Task: estimate the ML-r2SCAN result for U4Ti9Al11Fe6C2 [C222, No. 21].
Answer: magnetisation μ_0M 0.062 T

Task: estimate the ML-r2SCAN result for Pd4Au2Ga [P1, No. 1].
Answer: unscreened free-carrier plasma energy ħω_p 4.33 eV

Q: What does ML-r2SCAN give for BaYNaF6 [P-31c, No. 163]?
A: The electronic polarizability is 10.0 Å³ per formula unit.

Task: estimate the ML-r2SCAN result for AgCNH2O2 [I-42d, No. 122].
Answer: average longitudinal optical (LO) phonon energy 26.5 meV